| formula | functional | remark | electron barrier height [eV] |
|---|---|---|---|
| Ru(10-10)–ML TiS₃ interface | ML-r2SCAN+rVV10 with HSE06 band edges | this method failed a lab check | 0.05 |
| monolayer HfS2 on NiSi2(111) | ML-r2SCAN+rVV10 with HSE06 band edges | this method failed a lab check | 0.35 |
| Nb(100)–ML MoTe₂ interface | ML-r2SCAN+rVV10 with HSE06 band edges | this method failed a lab check | 0.66 |
| Mo(100)–ML MoTe₂ interface | ML-r2SCAN+rVV10 with HSE06 band edges | this method failed a lab check | 0.68 |
| TiS₂–ML MoSi₂N₄ interface | ML-r2SCAN+rVV10 with HSE06 band edges | this method failed a lab check | 1.94 |
| monolayer SnSe on Fe(110) | ML-r2SCAN+rVV10 with HSE06 band edges | this method failed a lab check | 0.76 |
| Pt₃Sn(111)–ML phosphorene interface | ML-r2SCAN+rVV10 with HSE06 band edges | this method failed a lab check | 0.44 |
| PdBi₂–ML Bi₂Se₃ interface | ML-r2SCAN+rVV10 with HSE06 band edges | this method failed a lab check | -0.83 |